amorphous Zr–Li–O (28.4 at.% Zr, 10 at.% Li and 61.7 at.% O)
functional: ML-r²SCAN+rVV10
remark: a learned potential made the glass
ρ: 5.00 g/cc

InP/In0.0625Ga0.9375P0.3125Sb0.6875 interface on AlP0.75Sb0.25(001)
functional: ML-HSE06+SOC
remark: this method failed a lab check
VBM of InP relative to In0.0625Ga0.9375P0.3125Sb0.6875: -1.05 eV

a-Al2O3–In3Ru interface
functional: ML-r²SCAN
remark: a learned potential made the glass; this method failed a lab check
effective work function (EWF): 3.95 eV

P63/mmc Cr2AlC(0001) on Pm-3m Na3OCl(100)
functional: ML-r²SCAN+rVV10 with HSE06 band edges
remark: this method failed a lab check
n-SBH: 0.28 eV

K2 Se1 Te2 Tl2 in C2/m, No. 12
functional: ML-r²SCAN+rVV10
shear modulus: 7.8 GPa

half-Heusler YNiSb (110) with a cubic IrP3 (110) overlayer
functional: ML-r²SCAN+rVV10 with HSE06 band edges
VBM of IrP3 relative to YNiSb: 0.58 eV

interface between NbAu2 and GaAs (001)
functional: ML-r²SCAN with HSE06 band edges
remark: this method failed a lab check
n-SBH: 0.67 eV

Nb1 O4 Sb1 in I4_1md, No. 109
functional: ML-r²SCAN+U and HSE06
static dielectric constant ε_0: 87

PuFeSi2 in Cmcm
functional: ML-r²SCAN
orientation-averaged linear expansion coefficient α(300 K): 10.7 ×10⁻⁶ K⁻¹

P63/m Ti3Se4(10-10) on Fm-3m Ba2MgWO6(111)
functional: ML-r²SCAN+rVV10
remark: this method failed a lab check
ideal work of separation: 1.51 J/m2

AlxGa1−xP (x = 0.875)/Al0.5Ga0.5As0.375Sb0.625 interface on GaAs(110)
functional: ML-HSE06+SOC
remark: this method failed a lab check
VBM of Al0.875Ga0.125P relative to Al0.5Ga0.5As0.375Sb0.625: -1.47 eV

Cd1 Mg2 Se3 in Cc, No. 9, Cd monovacancy (V(Cd)), defect formation energy minimized over growth conditions
functional: ML-r²SCAN+rVV10 with HSE06 band edges
remark: further charges may be stable
E_form (E_F at midgap): 2.00 eV